Within ML-r2SCAN, Mg3Ir3Rh6C2N4 (#156) is found to have a stiffness coefficient c13 of 146 GPa. Within ML-r2SCAN, Ba2InScO5 (P21) (at 300 K) is found to have a lattice thermal conductivity of a polycrystal with 100 nm grains of 1.52 W m⁻¹ K⁻¹. Within ML-r2SCAN, TaW5Pd6 (#71) is found to have a stiffness coefficient c12 of 197 GPa. Within ML-r2SCAN shifted to the HSE06 gap, Li2B3C2N (#63) is found to have a predicted absorption onset relative to the band gap of 0.339 eV.